Within ML-r2SCAN, tetragonal Ni₂La₄SrN₅ (I4/mmm, No. 139) is found to have a bulk elastic modulus of 117 GPa.